{"formula": "KSbF6", "sg": "R-3", "xc": "ML-HSE06", "predicted band gap [eV]": 7.84}
{"formula": "InGa3Sb17", "sg": "P3m1", "xc": "ML-HSE06", "predicted band gap [eV]": 0.00}
{"formula": "LaCe4Si3As8", "sg": "#183", "xc": "ML-HSE06", "predicted band gap [eV]": 0.10}
{"formula": "Rb3Ni2Cl7", "sg": "#139", "xc": "ML-HSE06", "predicted band gap [eV]": 3.98}
{"formula": "NbSCl", "sg": "#216", "xc": "ML-HSE06", "predicted band gap [eV]": 1.08}
{"formula": "Ag5YbSe4", "sg": "#123", "xc": "ML-HSE06", "predicted band gap [eV]": 0.00}
{"formula": "FrRb2Ce2XeBr11", "sg": "P-3m1", "xc": "ML-HSE06", "predicted band gap [eV]": 2.85}
{"formula": "HgCd2S3", "sg": "Imm2", "xc": "ML-HSE06", "predicted band gap [eV]": 1.49}
{"formula": "KLiZrS3", "sg": "P21/m", "xc": "ML-HSE06", "predicted band gap [eV]": 2.47}
{"formula": "Ca2TaN3", "sg": "#63", "xc": "ML-DD-r2SCANH with spin-orbit coupling", "predicted band gap [eV]": 2.70}
{"formula": "Zn2AuNiO4", "sg": "#164", "xc": "ML-HSE06", "predicted band gap [eV]": 0.00}
{"formula": "Mg23HfB8O32", "sg": "#1", "xc": "ML-HSE06", "predicted band gap [eV]": 1.50}
{"formula": "TaZr4S8", "sg": "#216", "xc": "ML-HSE06", "predicted band gap [eV]": 0.00}
{"formula": "Ca2MgV2O8·2H2O", "sg": "P-1", "xc": "ML-HSE06", "predicted band gap [eV]": 5.19}
{"formula": "full-Heusler Ru2MnGe", "xc": "ML-HSE06", "predicted band gap [eV]": 0.00}
{"formula": "LiYPd6O8", "sg": "#200", "xc": "ML-HSE06", "predicted band gap [eV]": 0.08}
{"formula": "Sc3Be3Ga3B9O26", "sg": "Pmna", "xc": "ML-HSE06", "predicted band gap [eV]": 0.00}
{"formula": "Zr3BeN", "sg": "#63", "xc": "ML-HSE06", "predicted band gap [eV]": 0.00}
{"formula": "BaYAgSe2S", "sg": "#63", "xc": "ML-DD-RSH-CAM with spin-orbit coupling", "predicted band gap [eV]": 2.49}
{"formula": "AgCa2F7", "sg": "#2", "xc": "ML-HSE06", "predicted band gap [eV]": 2.61}
{"formula": "LiYO2", "sg": "#141", "xc": "an ML model of an optimally tuned hybrid with spin-orbit coupling", "predicted band gap [eV]": 7.07}
{"formula": "TiVWSe5", "sg": "#148", "xc": "ML-DD-RSH-CAM with spin-orbit coupling", "predicted band gap [eV]": 0.49}
{"formula": "Cu2SeSnS4", "sg": "I-4", "xc": "ML-HSE06", "predicted band gap [eV]": 0.98}
{"formula": "Sr2YCoO5", "sg": "P-1", "xc": "ML-HSE06", "predicted band gap [eV]": 3.14}
{"formula": "RbBiO3", "sg": "#201", "xc": "ML-HSE06", "predicted band gap [eV]": 2.01}
{"formula": "Ba5Sb2O2", "sg": "#9", "xc": "ML-HSE06", "predicted band gap [eV]": 1.77}
{"formula": "Rb3NaMg4Cd6Sb6As2", "sg": "#99", "xc": "ML-HSE06", "predicted band gap [eV]": 0.71}
{"formula": "C12H12Br2BaN4O6", "sg": "#43", "xc": "ML-HSE06", "predicted band gap [eV]": 3.52}
{"formula": "BiCoSe2", "sg": "#166", "xc": "ML-HSE06", "predicted band gap [eV]": 0.00}
{"formula": "PaPuPo4", "sg": "P4/mmm", "xc": "ML-HSE06", "predicted band gap [eV]": 0.05}
{"formula": "MgRuF6", "sg": "#148", "xc": "ML-GW (G0W0 from r2SCAN)", "predicted band gap [eV]": 3.29}
{"formula": "AgCrAs2S6", "sg": "P21/c", "xc": "ML-HSE06", "predicted band gap [eV]": 1.91}